Machine-learning estimates, not calculations

| Formula | Symmetry | Case | Theory | Remark | Result |
|---|---|---|---|---|---|
| cubic scandium oxide | - | Sn incorporated on the Sc sublattice paired with Ga incorporated on the Sc sublattice (SnSc–GaSc) | ML-estimated HSE06 | - | binding energy (positive if they attract) (Ga_Sc(-2) + Sn_Sc(-1) → Ga_Sc–Sn_Sc(-3)) -0.14 eV |
| alpha-quartz silica | - | Na interstitial paired with Sc incorporated on the Si sublattice (Na_i–Sc_Si) | ML-HSE06 | - | binding energy (positive if they attract) (Fermi level at the conduction band's bottom) 0.07 eV |
| cubic indium oxide | - | indium divacancy (VIn–VIn) | estimated HSE06 | - | binding energy (positive if they attract) (v_In(+1) + v_In(+1) → v_In–v_In(+2)) 1.19 eV |
| rock-salt magnesium oxide | - | Ga incorporated on the Mg sublattice paired with Cl incorporated on the O sublattice (GaMg–ClO) | ML-HSE06 | shallow levels aren't counted | transition level below conduction band (+2/0) 1.53 eV |
| HfZrO4 (HZO) | #7 | O self-interstitial paired with Ba incorporated on the Hf sublattice (O_i–Ba_Hf), ordered alloy structure | ML-HSE06 | shallow levels aren't counted | transition level below conduction band (0/-2) 3.78 eV |
| 4H-silicon carbide | #186 | vanadium incorporated on the C sublattice paired with Cr incorporated on the Si sublattice | ML-estimated HSE06 | - | binding energy (positive if they attract) (Cr_Si(0) + vanadium_C(0) → Cr_Si–vanadium_C(0)) 1.23 eV |
| ferroelectric orthorhombic hafnium oxide | - | N incorporated on the O sublattice paired with Mn incorporated on the Hf sublattice (NO–MnHf) | ML-estimated HSE06 | - | binding energy (positive if they attract) (Mn_Hf(0) + N_O(+3) → Mn_Hf–N_O(+3)) 1.36 eV |
| zinc-blende SiGe | - | O interstitial paired with Co incorporated on the Si sublattice (O_i–Co_Si), ordered alloy structure | surrogate HSE06 | - | binding energy (positive if they attract) (between neutral defects) 0.33 eV |
| wurtzite gallium nitride | #186 | Ga vacancy paired with Y incorporated on the Ga sublattice (VGa–YGa) | ML-predicted HSE06 | shallow levels aren't counted | transition level below conduction band (-2/-3) 0.99 eV |
| monoclinic ZrO2 | P21/c | C on O's site next to Sn on Zr's site | estimated HSE06 | shallow levels aren't counted | transition level above valence band (+4/+2) 2.63 eV |
| InGaZnO4 (IGZO) | #10 | Sc incorporated on the In sublattice paired with P incorporated on the Zn sublattice (ScIn–PZn), ordered alloy structure | ML-predicted HSE06 | - | binding energy (positive if they attract) (P_Zn(+1) + Sc_In(0) → P_Zn–Sc_In(+1)) 0.13 eV |
| orthorhombic yttrium fluoride | - | Au_i diffusion, 1+ charge state | ML-r2SCAN | - | migration barrier 1.18 eV |
| rutile germanium dioxide | - | Na interstitial paired with a N interstitial (Na_i–N_i) | estimated HSE06 | shallow levels aren't counted | transition level above valence band (+1/0) 1.98 eV |
| wurtzite zinc oxide | - | Ni_i diffusion, neutral charge state | ML-predicted HSE06 | - | migration barrier 0.73 eV |
| monoclinic gallium oxide | - | Ga-on-O antisite defect paired with Be incorporated on the Ga sublattice (GaO–BeGa) | ML-predicted HSE06 | - | binding energy (positive if they attract) (Be_Ga(-1) + Ga_O(-1) → Be_Ga–Ga_O(-2)) -0.22 eV |
| zircon-type hafnium silicate | - | Ta incorporated on the Hf sublattice paired with K incorporated on the Hf sublattice (TaHf–KHf) | ML-HSE06 | shallow levels aren't counted | transition level above valence band (0/-1) 1.57 eV |
| Si2N2O | Cmc21 | C migration by the vacancy mechanism, orthorhombic, on N's site, paired with a vacancy of N, charge +2 | ML-estimated HSE06 | - | migration barrier 4.07 eV |
| tetragonal tin monoxide | - | Si incorporated on the Sn sublattice paired with Si incorporated on the Sn sublattice (SiSn–SiSn) | estimated HSE06 | - | binding energy (positive if they attract) (Si_Sn(0) + Si_Sn(0) → Si_Sn–Si_Sn(0)) 0.16 eV |
| fluorite-type calcium fluoride | - | Co_i diffusion, neutral charge state | ML-estimated r2SCAN | - | migration barrier 1.05 eV |
| diamond-cubic silicon | - | Au_i diffusion, 1- charge state | ML-predicted r2SCAN | - | migration barrier 0.66 eV |
| zinc-blende gallium arsenide | #216 | Lu incorporated on the Ga sublattice paired with C incorporated on the Ga sublattice (LuGa–CGa) | ML-estimated HSE06 | - | binding energy (positive if they attract) (Fermi level at the conduction band's bottom) 0.46 eV |
| TiO2 | P42/mnm | Mn migration by the interstitial mechanism, rutile, charge +3 | estimated HSE06 | - | migration barrier 1.12 eV |
| AlN | P63mc | Hf migration by the interstitial mechanism, wurtzite, charge 0 | estimated r2SCAN | - | migration barrier 2.01 eV |
| ZnTe | F-43m | Mn migration by the interstitial mechanism, zinc-blende, charge +2 | ML-predicted HSE06 | - | migration barrier 0.65 eV |